Surrogate-model predictions

We ran estimated r2SCAN+rVV10 on a film of PtSn(10-11) on VB₂(10-12) and found that its interfacial work of separation is 3.14 J/m^2.